Properties predicted by machine learning (not simulated directly).

[ML-HSE06 + spin-orbit coupling] GaSb/In0.4375Al0.5625As0.9375P0.0625 on InP(110) (remark: this method failed a lab check): conduction band discontinuity ΔEc (positive if higher in In0.4375Al0.5625As0.9375P0.0625) = -0.2 eV
[ML-HSE06 + spin-orbit coupling] junction between InAs0.875Sb0.125 and In0.0625Al0.9375Sb (substrate: InAs(110)) (remark: this method failed a lab check): conduction band discontinuity ΔEc (positive if higher in In0.0625Al0.9375Sb) = 1.3 eV